formula & method & remark & density [g/cm³] \\
\hline
amorphous 83.5Nb2O5·16.5MgO & ML-r2SCAN+rVV10 & a learned potential made the glass & 4.19 \\